Rough figures, taken from calculations and perturbed at random

| Formula | Space group | Case | Method | Remark | Result |
|---|---|---|---|---|---|
| AlN | - | Zr-Si pair (ZrAl–SiAl) | approximate HSE06 | - | binding energy (positive if they attract) (Si_Al(+1) + Zr_Al(0) → Si_Al–Zr_Al(+1)) 0.43 eV |
| monoclinic HfO2 | P21/c | N on O's site next to interstitial Li | approximate HSE06 | - | binding energy (positive if they attract) (between neutral defects) 4.54 eV |
| hexagonal La₂O₃ | P3̄m1 | diffusion of interstitial K, q=+1 | approximate r2SCAN | - | migration barrier (within the (0 0 1) plane) 1.15 eV |
| β-Ga2O3 | C2/m | Hf on Ga's site next to a vacancy of Ga | approximate HSE06 | Hf_Ga–v_Ga can rearrange into a lower defect; v_Ga can rearrange into a lower defect | binding energy (positive if they attract) (Hf_Ga(+1) + v_Ga(-1) → Hf_Ga–v_Ga(0)) 1.09 eV |
| anatase TiO2 | I41/amd | N on O's site next to N on O's site | approximate HSE06 | N_O–N_O(+8) has rearranged away from the named sites; N_O–N_O(+8) may not be converged; the host may rearrange around N_O(+7); N_O(+7) may not be converged; a level of N_O–N_O may be missing | binding energy (positive if they attract) (Fermi level at the host's own trapped hole's level) -7.22 eV |
| α-quartz SiO₂ | - | vacancy-As pair (VSi–AsSi) | approximate HSE06 | As_Si–v_Si(-3) may not be converged; As_Si–v_Si(-5) can rearrange into a lower defect; the host may rearrange around As_Si–v_Si(-5); As_Si–v_Si(-5) may not be converged | transition level above valence band (-3/-5) 6.8 eV |
| α-Al₂O₃ | R3̄c | Mg-Mg pair (MgAl–MgAl) | approximate HSE06 | - | binding energy (positive if they attract) (Mg_Al(-1) + Mg_Al(-1) → Mg_Al–Mg_Al(-2)) -0.47 eV |
| ordered Hf₀.₅Zr₀.₅O₂ | Pc | Sr-Al pair (SrHf–AlHf), alloy with ordered site occupancy | approximate HSE06 | the host may rearrange around Al_Hf–Sr_Hf(-1) | binding energy (positive if they attract) (Al_Hf(-1) + Sr_Hf(0) → Al_Hf–Sr_Hf(-1)) 1.88 eV |
| 4H-SiC | P63mc | Be on Si's site next to O on C's site | approximate HSE06 | - | binding energy (positive if they attract) (Fermi level at the conduction band's bottom) 1.64 eV |
| GaN | - | O-Li pair (ON–LiGa) | approximate HSE06 | - | binding energy (positive if they attract) (between neutral defects) 3.94 eV |
| c-In₂O₃ | - | Si-N pair (SiIn–NO) | approximate HSE06 | the host may rearrange around N_O–Si_In(+2) | transition level above valence band (+2/0) 1.59 eV |
| monoclinic ZrO2 | P21/c | O vacancy | approximate HSE06 | - | transition level above valence band (+2/+1) 3.84 eV |
| BN | F-43m | P migration by the interstitial mechanism, zinc-blende, charge +1 | approximate r2SCAN | At the highest saddle the closed shell isn't the lowest electronic state | migration barrier (in all three dimensions) 3.71 eV |
| diamond-cubic Ge | Fd-3m | As on Ge's site next to Sb on Ge's site | approximate HSE06 | - | binding energy (positive if they attract) (As_Ge(+1) + Sb_Ge(+1) + 2 e⁻ → As_Ge–Sb_Ge(0)) 0.69 eV |
| cubic Y₂O₃ | Ia3̄ | vacancy-Ca pair (VO–CaY) | approximate HSE06 | - | binding energy (positive if they attract) (Ca_Y(-1) + v_O(0) → Ca_Y–v_O(-1)) 0.17 eV |
| Si | - | Ga-Bi pair (GaSi–BiSi) | approximate HSE06 | - | binding energy (positive if they attract) (Bi_Si(+1) + Ga_Si(-1) → Bi_Si–Ga_Si(0)) 0.93 eV |
| rutile GeO₂ | P4₂/mnm | diffusion of interstitial Zr, q=+4 | approximate r2SCAN | In r2SCAN a form with the displaced host atom further from the guest, or the host further rearranged, lies up to 0.6 eV below the lowest compact form | migration barrier (in all three dimensions) 1.43 eV |
| InP | - | Si-O pair (SiIn–OP) | approximate HSE06 | - | transition level above valence band (+2/0) 0.84 eV |
| 2H-WS2 | P63/mmc | Ti on W's site | approximate HSE06 | - | transition level above valence band (-1/-2) 0.4 eV |
| GaAs | - | H-C pair (Hᵢ–C_{As}) | approximate HSE06 | - | binding energy (positive if they attract) (between neutral defects) 2.79 eV |
| β-Si₃N₄ | P6₃/m | Ge-Ge pair (GeSi–GeSi) | approximate HSE06 | Ge_Si–Ge_Si(-4) has rearranged away from the named sites; Ge_Si–Ge_Si(-4) may not be converged; some electrons of Ge_Si–Ge_Si(-4) may be the host's own | binding energy (positive if they attract) (Ge_Si(-2) + Ge_Si(-2) → Ge_Si–Ge_Si(-4)) -1.51 eV |
| fluorite CaF₂ | - | F-La pair (Fᵢ–La_{Ca}) | approximate HSE06 | the host may rearrange around La_Ca–F_i(-1) | transition level above valence band (0/-1) 9.47 eV |